Formula; Space group; System; Method; Remark; Result
CoSnNbO6; P4_2nm; (100) surface plane; ML-r²SCAN+U; -; ionisation energy 7.65 eV
non-crystalline P0.08Te0.92; -; -; ML-r²SCAN+rVV10; a learned potential made the glass; Young's modulus of elasticity 19.2 GPa
Pt2Pd3P3; I-4m2; (116) surface plane; an ML model of the study of adsorption in HSE06 (starting from r²SCAN's structures); -; HSE06 adsorption energy of N 0.69 eV
SrLaAgSe2S; Cmcm; praseodymium-for-strontium substitution; ML-DFT-HSE06; "further charges may be stable; 4f levels left out"; E(+/0) - E_VBM 2.25 eV
Y15InPt3Au6; Pbam; -; ML-DFT-r2SCAN; -; bulk modulus 74 GPa
TiTaN; P4/mmm; (113) surface plane; ML-RPBE; -; DFT (RPBE) adsorption energy for N* -2.59 eV
Be4Zn3Se5S2; P-1; -; ML-r²SCAN+rVV10; -; hole effective mass mp* 0.71 mₑ
Sr (0001) [P6_3/mmc]/CaNb2O6 (010) [Pbcn] contact; -; -; ML-r²SCAN+rVV10 with HSE06 band edges; this method failed a lab check; electron Schottky barrier 0.57 eV
Cu (111) bonded to fluorite-structured ThO2 (110); -; -; ML-r²SCAN+rVV10; this method failed a lab check; work of separation 0.94 J/m2
amorphous Al0.7Ca0.3O1.35 on Si; -; -; ML-r²SCAN with hybrid band edges, after melting in r²SCAN; this method failed a lab check; conduction-band edge of Al0.7Ca0.3O1.35 above that of Si 1.68 eV
K6Sr2CaSn3Te12; P2_12_12; -; ML-DFT-HSE06; -; estimated band gap 1.65 eV
LaScGeI2; P3m1; -; ML-r²SCAN+rVV10; -; hole effective mass mp* 1.24 mₑ
AcBN2; P4_22_12; -; ML-DFT-r2SCAN; -; hole effective mass mp* 1.29 mₑ
tennantite (Cu12As4S13); -; (110) surface plane; an ML model of the study of adsorption in HSE06+D4 (starting from r²SCAN's structures); -; ΔE_ads of Cl (HSE06-D4) -0.18 eV
non-crystalline In0.12Ge0.1Sb0.28Te0.36S0.14; -; -; ML-r²SCAN+D3; a learned potential made the glass; formation energy per atom (ΔEf) -0.12 eV per atom
La2Rh3AuHg2; Cmmm; -; ML-r²SCAN+rVV10; -; bulk modulus 115 GPa
BeHf on amorphous Al2O3; -; -; ML-DFT-r2SCAN; "a learned potential made the glass; this method failed a lab check"; Φm,eff 3.64 eV
Al2IrBe; Fm-3m; (221) surface plane; ML-DFT-r2SCAN; -; γ_surf 1.28 J/m2
Ta11GaSi24; C2; -; ML-DFT-r2SCAN; -; modulus of rigidity (G) 150 GPa
Bi2Se6O21; P-1; sulfur-for-bismuth substitution; ML-DD-RSH-CAM; further charges may be stable; E(+/0) - E_VBM 3.47 eV
BeMnO2; P4_12_12; -; ML-DFT-HSE06; -; estimated band gap 3.66 eV
junction between Ga0.3125Al0.6875N and Ga0.75In0.25N, strained to Al0.0625Ga0.9375N (10−10); -; -; ML-HSE06 + spin-orbit coupling; this method failed a lab check; valence-band edge of Al0.6875Ga0.3125N above that of In0.25Ga0.75N -0.65 eV
junction between Zn0.5Hg0.5Se and HgTe, strained to GaAs (001); -; -; ML-HSE06 + spin-orbit coupling; this method failed a lab check; valence-band edge of Hg0.5Zn0.5Se above that of HgTe -1.21 eV
Sn (100) bonded to Sr-terminated orthorhombic perovskite-structured SrZrO3 (010); -; -; ML-r²SCAN+rVV10; this method failed a lab check; work of separation 0.67 J/m2
Cs2PbP2Sb6; R-3m; (01-12) surface plane; ML-DFT-r2SCAN; -; ionisation energy 3.57 eV
UZn2HgBi6PdO16; C2/c; (010) surface plane; ML-DFT-r2SCAN; -; ionisation energy 4.79 eV
junction between Ga0.25Al0.75As and In0.3125Ga0.6875As0.25P0.75, strained to Al0.9375Ga0.0625P (001); -; -; ML-HSE06 + spin-orbit coupling; this method failed a lab check; conduction-band edge of In0.3125Ga0.6875As0.25P0.75 above that of Al0.75Ga0.25As 0.25 eV
amorphous Bi25Sb24Te51; -; -; ML-r²SCAN+rVV10; a learned potential made the glass; Young's modulus of elasticity 22.8 GPa
non-crystalline Si0.54Ta0.39Zr0.07O2.195; -; -; ML-r²SCAN+rVV10; a learned potential made the glass; formation energy per atom (E_form) -3.02 eV per atom
CuAlGe3; Pnma; -; ML-HSE06+D3; -; estimated band gap 0.00 eV
Ho2La2SnN; Immm; (105) surface plane; ML-DFT-r2SCAN; -; H adsorption energy (r2SCAN) -1.13 eV
junction between In0.1875Ga0.8125As0.1875Sb0.8125 and Al0.5In0.5As, strained to InAs (110); -; -; ML-HSE06 + spin-orbit coupling; this method failed a lab check; valence-band edge of In0.1875Ga0.8125As0.1875Sb0.8125 above that of In0.5Al0.5As 0.72 eV